the GaN–amorphous Sc0.7In0.3O0.91N0.39 interface was studied in ML-r2SCAN with hybrid band edges (remark: a learned potential made the glass; this method failed a lab check), where its conduction band offset of Sc0.7In0.3O0.91N0.39 with respect to GaN equals 0.07 eV.